# Neural-network predictions for real and hypothetical materials

Task: estimate the ML-DFT (r2SCAN) result for PuMn3B2O2 in P1, No. 1.
Answer: stiffness matrix element C11 233 GPa

Task: estimate the ML-DFT (r2SCAN) result for SrOs2Co2 in Fddd, No. 70.
Answer: minimum plasma frequency 1.41 eV